Properties predicted by machine learning

[ML-DFT-r2SCAN] PrZr3Se3O (Amm2): modulus of elasticity in tension = 149 GPa